At the ML-DFT-HSE06 level, orthorhombic LiAl₂O₅ (Pnma) shows an energy of formation of -2.30 eV/atom.